Properties predicted by machine learning for possibly hypothetical materials

ML-PBEsol + spin-orbit coupling run on PdSe (space group P63/mmc) finished: phonon-limited resistivity at 300 K = 37.9 μΩ cm
ML-HSE06 + spin-orbit coupling run on junction between In0.25Al0.6875Ga0.0625As and AlP, strained to Al0.6875Ga0.3125As (001) (remark: this method failed a lab check) finished: electron barrier from the first layer into the second = -0.57 eV
ML-DFT (r2SCAN) run on Hf2O5Sr (space group C2) finished: mean linear thermal expansion at 300 K = 7.7 ppm/K
ML-HSE06 on a learned potential's paths run on Be6C4Si (space group P-4m2), vacancy-mediated silicon self-diffusion, path: the easiest finished: migration barrier = 2.23 eV
ML-DFT (r2SCAN) run on Al4CaFe32Mn12Y3(001) surface (space group P1) finished: work function = 3.59 eV
ML-DFT (r2SCAN) run on CoNbSi (space group Pnma), neutral vacant cobalt site, Co-rich finished: formation energy = 1.96 eV
ML-r2SCAN+rVV10 run on AgBr6PbRbSn (space group C2/c) finished: hole mass = 0.72 m_e
ML-DFT (r2SCAN) run on Ir2Pd (space group Fd-3m), single Ir ↔ Pd site swap, charge: 0 finished: energy to exchange two nearby atoms = 0.26 eV